Provenance: each value below was estimated by a machine-learned model emulating the named method, and none was calculated or measured. Some random noise has been added.

Question: For Ag on In's site next to interstitial Li in CuAu-I ordered InGaAs2 (P-4m2, an ordered alloy), what is the E_bind for neutral pair from neutral constituents (energy cost of separating the pair) in ML-HSE06? Answer: 0.9 eV.
For Hᵢ-Nᵢ in Si₂N₂O (Cmc2₁, No. 36), we find the ML-HSE06 association energy (positive means attraction) for neutral pair from neutral constituents to be 4.2 eV.
Our ML-HSE06 estimate of the binding energy Eb (isolated defects minus complex) for neutral defects for Se_O–Zn_i in rutile germanium dioxide (P4_2/mnm, tetragonal) is 0.0 eV.
The ML-HSE06 binding energy (neutral defects, positive if bound) for a defect pair of Li substituting for Ga and an Au interstitial in CuAu-I ordered InGaAs2 (an ordered alloy) is 1.6 eV.
Based on ML-HSE06, the E_b (isolated defects minus complex) for neutral pair from neutral constituents for interstitial titanium complexed with interstitial niobium in wurtzite beryllia is estimated at 0.9 eV.
The binding energy (positive if bound) for neutral defects for the complex formed by the Pd interstitial and a Hf substitutional in cubic diamond (C), according to ML-HSE06, is about 2.5 eV.
Using ML-HSE06, we find that the pairing energy for neutral pair from neutral constituents (positive if bound) for substitutional W on the La site complexed with a F interstitial in hexagonal La2O3 (P-3m1) is about 1.8 eV.
For a pair made of the Li interstitial and the Cu interstitial in gallium arsenide (GaAs), ML-HSE06 gives the binding energy for neutral defects (> 0 is attractive) as 0.43 eV.
[ML-HSE06] The binding energy (neutral pair relative to its separate neutral parts, positive if bound) for 1L-WSe$_2$ containing one ruthenium atom in place of a host W atom and a vacancy left by a missing Se atom as nearest neighbours is 1.6 eV.
In the ML-HSE06 description of the Ba-Bi pair (Ba_{Al}–Bi_{As}) in B3 AlAs, the binding energy (positive if they attract) (between neutral defects) is 0.0 eV.
The entry for Be on W's site next to interstitial Fe in 2H-WSe2 (P63/mmc) records the ML-HSE06 binding energy (positive if they attract) (between neutral defects) as about 3.5 eV.
For the ($\mathrm{Br_{Se}}$ + $\mathrm{Cu_{Zn}}$) complex in zinc blende ZnSe (#216), the ML-HSE06 binding energy (neutral pair from neutral constituents, positive if bound) is 2.4 eV.
Turning to S incorporated on the O sublattice complexed with W incorporated on the Ti sublattice in rutile (TiO₂), the ML-HSE06 E_bind (neutral defects, positive if bound) amounts to 0.5 eV.
Within the ML-HSE06 approximation, the E_bind (energy released on pairing) for neutral pair from neutral constituents for the Fe-Se pair (Fe_{B}–Se_{As}) in cubic BAs takes the value 1.0 eV.
System: Be on La's site next to C on La's site in rhombohedral LaAlO3 (R-3c); functional: ML-HSE06; binding energy for neutral pair from neutral constituents (positive means attraction): 3.93 eV.
The ML-HSE06 binding energy E_b (> 0 is attractive) for neutral pair from neutral constituents for the In–Ta complex (In_Ti–Ta_i) in rutile TiO2 (P42/mnm) is about 3.6 eV.
In this work, the Eb (neutral defects, positive means attraction) for the Bi_N-Bᵢ complex in boron nitride (F4̄3m) at the ML-HSE06 level is -1.0 eV.
Property: pairing energy (neutral pair from neutral constituents, energy cost of separating the pair); system: the Au-C pair (AuGa–CGa) in zinc blende GaP; ML-HSE06 value: 1.86 eV.
